Machine-learning estimates, not calculations

When the O_C-Cd_C complex in 3C-SiC is calculated with estimated hybrid DFT (HSE06), the association energy (> 0 is attractive) for Fermi energy at the conduction band edge is 2.08 eV.